# Neural-network predictions (not calculations)

Compound	Method	Remark	Formation energy [eV/atom]
amorphous Ge$_{0.08}$Sb$_{0.35}$S$_{0.57}$	ML-r2SCAN+rVV10	a learned potential made the glass	-0.2
amorphous Si–B–C–N (23 at.% Si, 18 at.% B, 44 at.% C and 15 at.% N, 2.341 g/cc)	ML-r2SCAN+rVV10	a learned potential made the glass	0.0
amorphous Zn$_{0.57}$Ga$_{0.35}$Zr$_{0.08}$O$_{1.26}$	ML-r2SCAN+rVV10	a learned potential made the glass	-1.9
amorphous silicon aluminum oxynitride (Al/(Si+Al) = 0.49, N/(N+O) = 0.48)	ML-r2SCAN+rVV10	a learned potential made the glass	-2.1
amorphous Fe$_{0.66}$Nb$_{0.34}$	ML-DFT (r2SCAN)	a learned potential made the glass	0.1
amorphous Ti$_{0.52}$Zr$_{0.29}$Hf$_{0.16}$Ta$_{0.03}$O$_{2.02}$	ML-r2SCAN+rVV10	a learned potential made the glass	-3.5
amorphous Si$_{0.61}$Al$_{0.2}$B$_{0.19}$O$_{1.81}$	ML-r2SCAN+rVV10	a learned potential made the glass	-2.9
amorphous Zn$_{0.74}$Te$_{0.14}$In$_{0.12}$O$_{1.2}$	ML-r2SCAN+rVV10	a learned potential made the glass	-1.6
amorphous Hf$_{0.46}$Cu$_{0.24}$B$_{0.2}$H$_{0.1}$ (2.013 g/cc)	ML-r2SCAN+rVV10	a learned potential made the glass	-0.2
amorphous Ge24S62Se14	ML-r2SCAN+rVV10	a learned potential made the glass	-0.2
amorphous Fe66Ge34 at 2.507 g/cm³	ML-r2SCAN+rVV10	a learned potential made the glass	0.2
amorphous Hf$_{0.72}$Ti$_{0.16}$Ba$_{0.12}$O$_{1.88}$	ML-r2SCAN+rVV10	a learned potential made the glass	-3.6
amorphous Sn$_{0.82}$Zn$_{0.18}$O$_{x}$	ML-r2SCAN+rVV10	a learned potential made the glass	-1.7
amorphous Ni92Br8 at 2.577 g/cm³	ML-r2SCAN+rVV10	a learned potential made the glass	0.2
amorphous Ge$_{0.15}$Te$_{0.48}$S$_{0.37}$	ML-r2SCAN+rVV10	a learned potential made the glass	0.0
amorphous W$_{0.89}$Ca$_{0.11}$O$_{2.78}$	ML-r2SCAN+rVV10	a learned potential made the glass	-2.3